Estimates for ideal, clean interfaces

{"compound": "hexagonal SrAs(101̄0)/monoclinic BiS₂(101̄) junction", "method": "estimated r2SCAN+rVV10", "separation work [J m-2]": 1.24}
{"compound": "R3c Ag3AsS3(11-20) on I-42m Cu2CdGeTe4(001)", "method": "estimated r2SCAN+rVV10", "separation work [J m-2]": 0.69}
{"compound": "CaCu5-type YCo₅(0001)/trigonal Li₂CeP₂(0001) junction", "method": "estimated r2SCAN+rVV10", "remark": "this method failed a lab check: work of separation", "separation work [J m-2]": 2.17}
{"compound": "cubic Ir(110)/orthorhombic Ag₃Sn(001) junction", "method": "estimated r2SCAN+rVV10", "separation work [J m-2]": 3.36}